Estimates from a network trained on simulations (not simulated directly):

crystal; symmetry; theory; r2SCAN gap without the coupling [eV]
O2S2Zr; C2/m, no. 12; ML-DFT-r2SCAN; 1.35